Machine-learning estimates (not first-principles results)

When the (10-10) surface plane of ZrTaN2 (P6_3/mmc, hexagonal) is calculated with ML-r²SCAN, the WF is 3.4 eV. We ran ML-r2SCAN+rVV10 on Co3Ga2Ge2 (R-3m, rhombohedral) and found that its estimated bandgap is 0.0 eV. We ran ML-r²SCAN on TaCoOs (P63/mmc) and found that its plasma frequency ωp is 3.6 eV. When Na3LiTe2 (P-4m2, tetragonal) is calculated with ML-r2SCAN+rVV10, the heat of formation is -1.1 eV per atom. We ran ML-r2SCAN+rVV10 on the (110) surface plane of MgBe3Te4 (Pmn2_1, orthorhombic) (from the bulk band edges) and found that its ionization potential is 5.6 eV. We ran ML-HSE06+SOC on the junction between In0.0625Al0.9375As0.0625P0.9375 and InxAl1−xP (x = 0.3125), coherently strained to (110)-oriented GaAs (remark: this method failed a lab check) and found that its valence band offset (first layer relative to the second layer) is 0.0 eV. When the TaPd3/Ge (111) contact is calculated with ML-r²SCAN, the interfacial energy is 0.3 J/m^2. We ran ML-r²SCAN on the Mg–Pd antisite pair in Ba2Mg6AlPd4Au7 (P4, tetragonal) (charge: 0) and found that its formation energy of a pair of neighbouring anti-site defects is 0.6 eV. When amorphous GaHfTiOx (Ga:Hf:Ti = 74:19:7) is calculated with ML-r2SCAN+rVV10 (remark: a learned potential made the glass), the mass density (ρ) is 6.1 g/cc. When LaTi4Pd2 (P-3m1, trigonal) is calculated with ML-r²SCAN, the plasma frequency ωp is 2.7 eV. When SrCaGaAs2 (P2_1, monoclinic) is calculated with ML-r²SCAN, the heat of formation is -1.1 eV per atom. We ran ML-r²SCAN on Mg2HgCdS4 (F-43m) and found that its shear modulus G is 18 GPa.